Note: every value here is a machine-learned estimate of the named method's result; none was calculated or measured. Some random noise has been added.

Estimated binding energy (positive if they attract) (between neutral defects) for a complex of substitutional Br on the O site and interstitial Li (Br_O–Li_i) in α-quartz GeO2 (P3_121, no. 152) (ML-estimated hybrid DFT (HSE06)): -0.1 eV.
The binding energy of the complex (neutral pair from neutral constituents, positive means attraction) obtained with ML-estimated hybrid DFT (HSE06) for a C–Li defect pair (C_{O}–Li_{i}) in alpha-quartz silicon(IV) oxide is 4.3 eV.
This section concerns Au on Zn's site next to F on Se's site in zinc-blende ZnSe (F-43m), whose binding energy E_b (isolated defects minus complex) for neutral defects in ML-estimated hybrid DFT (HSE06) is about 2.96 eV.
The ML-estimated hybrid DFT (HSE06) prediction for the binding energy (positive if they attract) (between neutral defects) of a nearest-neighbor Ni(Zn)–Te(S) pair in zinc-blende ZnS (F-43m) is 0.7 eV.
The ML-estimated hybrid DFT (HSE06) number for the pairing energy (positive = bound) for neutral defects of N on O's site next to interstitial Zn in cubic Sc2O3 (Ia-3) is about 3.9 eV.
ML-estimated hybrid DFT (HSE06) predicts the E_bind (neutral pair from neutral constituents, positive = bound) for Nb_i-Li_Sc in C-type Sc2O3 to be 7.9 eV.
For the Au(i)-Ti(B) associate in h-boron nitride, we find the ML-estimated hybrid DFT (HSE06) Eb for neutral pair from neutral constituents (isolated defects minus complex) to be 3.3 eV.
If you need the Eb for neutral pair from neutral constituents (energy cost of separating the pair) for a calcium atom occupying a tungsten lattice site complexed with a nitrogen atom occupying a selenium lattice site in 2H-WSe2, ML-estimated hybrid DFT (HSE06) gives 0.8 eV.
For the binding energy of the complex (neutral pair from neutral constituents, energy released on pairing) of N on O's site next to interstitial Na in tetragonal SrTiO3 (I4/mcm), ML-estimated hybrid DFT (HSE06) yields about 2.6 eV.
